ML-HSE06 hybrid DFT predicts that Rb2K2ZrPo4 in Pbcn, no. 60 has an estimated Eg of 2.4 eV. ML-HSE06 hybrid DFT predicts that Rb2KInP2 in Ibam has an estimated Eg of 1.6 eV. ML-HSE06 hybrid DFT predicts that barium hafnium manganese oxide (BaHf3Mn4O12) in Ibam, no. 72 has an estimated Eg of 1.6 eV. ML-HSE06 hybrid DFT predicts that tin palladium oxide (Sn15Pd5O24) in C2, no. 5 has an estimated Eg of 1.1 eV. ML-HSE06 hybrid DFT predicts that intermetallic RbRhSn2 in Fd-3m, no. 227 has an estimated Eg of 0.0 eV. an ML model of an optimally tuned hybrid with spin-orbit coupling predicts that zinc selenate (ZnSeO4) in I-4, no. 82 has an estimated Eg of 7.8 eV. ML-HSE06 hybrid DFT gives intermetallic Y5Mg4Pt2 in Pbam, no. 55 an estimated Eg of 0.0 eV. ML-HSE06 hybrid DFT predicts that Na3Mg4CdOF11 in Pm, no. 6 has an estimated Eg of 4.5 eV. ML-DD-RSH-CAM with spin-orbit coupling gives K4Rb2Pt3Se6 in Cmc21 an estimated Eg of 2.5 eV. ML-evGW0 predicts that zirconium niobium nickel phosphide (ZrNbNiP) in P2_1/m, no. 11 has an estimated Eg of 0.2 eV. ML-HSE06 hybrid DFT predicts that francium aluminum indium hydride (Fr3Al2InH12) in F-43m, no. 216 has an estimated Eg of 4.3 eV. ML-HSE06 hybrid DFT predicts that Sr3Hf2Ge2Pb2O14 in P-4, no. 81 has an estimated Eg of 2.4 eV. ML-PBE0 gives RbLa3Lu2Ti2O12 in Pn-3, no. 201 an estimated Eg of 5.3 eV. ML-HSE06 hybrid DFT gives germanium dibromide (GeBr2) in P-3m1, no. 164 an estimated Eg of 2.8 eV. ML-HSE06 hybrid DFT predicts that K4Hf2(O2)F10 in Pnnm, no. 58 has an estimated Eg of 6.2 eV. ML-HSE06 hybrid DFT predicts that palladium titanium oxide (Pd5Ti5O14) in Pbcn, no. 60 has an estimated Eg of 1.7 eV. ML-HSE06 hybrid DFT gives francium niobium fluoride (Fr3NbF7) in Cm, no. 8 an estimated Eg of 2.2 eV. ML-HSE06 hybrid DFT predicts that Ce2H2ICl3 in P3m1 has an estimated Eg of 3.9 eV. ML-HSE06 hybrid DFT predicts that Y6P5F in C2/m, no. 12 has an estimated Eg of 0.0 eV. ML-HSE06 hybrid DFT gives potassium barium protactinium oxide (K2BaPa2O7) in R-3, no. 148 an estimated Eg of 5.1 eV. ML-HSE06 hybrid DFT predicts that lithium zinc nitride (Li6Zn3N4) in P-3m1, no. 164 has an estimated Eg of 1.6 eV. ML-HSE06 hybrid DFT predicts that SrPbZr2O6 in Imm2 has an estimated Eg of 4.6 eV. ML-HSE06 hybrid DFT gives SrW6Se4S4 in C2/m, no. 12 an estimated Eg of 1.0 eV. ML-HSE06 hybrid DFT predicts that barium palladium gold antimonide (BaPdAuSb2) in P-3m1, no. 164 has an estimated Eg of 0.0 eV. ML-HSE06 hybrid DFT gives (H3O)Si2O2Cl3·5H2O in P-1, no. 2 an estimated Eg of 6.8 eV. ML-HSE06 hybrid DFT predicts that hafnium palladium oxide (Hf15PdO32) in I-42m, no. 121 has an estimated Eg of 3.3 eV. ML-HSE06 hybrid DFT predicts that Eu2TlS4(MnS3) in P-1, no. 2 has an estimated Eg of 0.0 eV. ML-HSE06 hybrid DFT predicts that copper palladium fluoride (CuPdF5) in P1, no. 1 has an estimated Eg of 1.8 eV. ML-G0W0 with spin-orbit coupling predicts that SrTeSe3 in P2_12_12_1, no. 19 has an estimated Eg of 1.3 eV. ML-HSE06 hybrid DFT gives scandium fluoride (ScF3) in P222_1, no. 17 an estimated Eg of 9.0 eV. ML-GW (G0W0 from r2SCAN) gives indium titanium oxide (InTiO3) in P-3, no. 147 an estimated Eg of 3.4 eV. ML-HSE06 hybrid DFT gives barium manganese oxide (Ba8Mn8O21) in Pm, no. 6 an estimated Eg of 2.9 eV.